Estimates from a network trained on simulations for real and hypothetical materials

tetragonal SnGe₂Si [I-42d, no. 122], (110) slab by ML-RPBE -> adsorption energy of H by RPBE -0.26 eV
hexagonal Tl₂ReH₉ [P-62m, no. 189] by ML-r2SCAN -> mean electron mass 1.11 electron masses
Ca2TiO4 [Fddd] by ML-r²SCAN+U -> shear modulus 37.4 GPa
orthorhombic Mg₄Zn₄TeS₇ [Pmc2₁, no. 26] by ML-r2SCAN -> shear modulus 24.8 GPa
melt-quenched amorphous tungsten lanthanum silicon oxide (La/(W+La+Si) = 0.24, Si/(W+La+Si) = 0.22) by ML-r²SCAN+rVV10 (remark: a learned potential made the glass) -> density 5.32 g/cm³
ZrV2O6 [Cm] by ML-r²SCAN+U and HSE06 -> static permittivity 30.0
TiSi(001) [Pnma]/NiSi₃P₄(100) [I-42m] stack by ML-r²SCAN+rVV10 with HSE06 band edges (remark: this method failed a lab check) -> electron barrier 0.50 eV
monoclinic Ba₂Zr₆O₁₃ [C2/m, no. 12] by ML-GW (G0W0 from r²SCAN+U) -> estimated band gap 1.39 eV
melt-quenched amorphous Si-Sn-O (cation ratio Si:Sn = 54:46) by ML-r²SCAN+rVV10 (remark: a learned potential made the glass) -> Young's modulus 76 GPa
MoP(10-10) [P-6m2]/Cu₂O(111) [Pn-3m] by ML-r²SCAN+rVV10 (remark: this method failed a lab check) -> work of separation 1.91 J/m²
monoclinic BaAlTaO₅ [C2/c, no. 15] by ML-r2SCAN -> mean electron mass 1.45 electron masses
rhombohedral Ce₁₅WO₉N₁₆ [R3, no. 146], neutral N vacancy defect, N-rich conditions by ML-r2SCAN -> defect formation energy 0.77 eV